# Properties predicted by machine learning for known or invented materials (not simulated directly)

We ran ML-r²SCAN on Co3Zr4 (space group C2/m, monoclinic) and found that its shear modulus G is 36.4 GPa.
When Hf3GeC2 (space group C2/m, monoclinic) is calculated with ML-r²SCAN, the shear modulus G is 121 GPa.
When V2Ba3S8 (space group R-3m, rhombohedral) is calculated with ML-r2SCAN+rVV10, the shear modulus G is 19.0 GPa.
When Ca3Ag4Au4 (space group Immm) is calculated with ML-r²SCAN, the shear modulus G is 19.3 GPa.